Rough figures, taken from calculations and perturbed at random

With approximate HSE06, we obtain for Sc at a site normally held by Ga paired with the Fe-on-Ga substitution at nearest-neighbour distance in wurtzite GaN a ε(+1/0) measured down from the conduction band edge of 3.4 eV.
With approximate HSE06, we obtain for a complex of Si substituting for Hf and a H interstitial in monoclinic HfO2 a +1/-1 thermodynamic level (from VBM) of 3.4 eV.
Calculations on an interstitial H atom immediately neighbouring interstitial O in α-quartz SiO2 in P3221 with approximate HSE06 yield a transition level above valence band (0/-1) of 3.2 eV.
With approximate HSE06, we obtain for the Al_Si-Y_Zr complex in zircon-type ZrSiO4 a binding energy for Al_Si(-1) + Y_Zr(-1) → Al_Si–Y_Zr(-2) of -0.6 eV.
Calculations on Be in interstitial configuration with charge +2 in Ga2O3 in C2/m (β-phase) with approximate HSE06 yield a migration barrier (along [0 1 0]) of 0.42 eV.
Calculations on Ga substituting for Si with F at an interstitial site as its nearest neighbour in 4H-SiC with approximate HSE06 yield a binding energy (positive if they attract) (Fermi level at mid-gap) of -0.4 eV.
With approximate HSE06, we obtain for a nearest-neighbor pair of a Ti atom occupying an Al site and O on the N site in wurtzite AlN an energy of the +1/0 transition above the valence band top of 3.48 eV.
With approximate HSE06, we obtain for a H atom at an interstitial site paired with an O_i interstitial in sapphire (Al2O3) a charge-conserving binding energy for H_i(+1) + O_i(-2) → H_i–O_i(-1) of 2.1 eV.
With approximate HSE06, we obtain for F substituting for O paired with an extra, interstitial O atom in HfZrO4 in Pc (an ordered alloy) (remark: F_O–O_i(-1) has rearranged away from the named sites; the host may rearrange around F_O–O_i(-3)) a charge transition level (-1/-3) below the conduction band minimum of 0.66 eV.